Surrogate-model predictions

At the ML-HSE06 level, N replacing a Ge atom next to a F interstitial in diamond-cubic Ge [Fd-3m] shows a E_B (neutral) of 1.43 eV.